# Surrogate-model predictions for real and hypothetical materials (not first-principles results)

Q: What does ML-DFT-HSE06 give for Si22.7Al6.7La6O64.5 glass (remark: a learned potential made the glass)?
A: The estimated energy gap including band tails is 5.72 eV.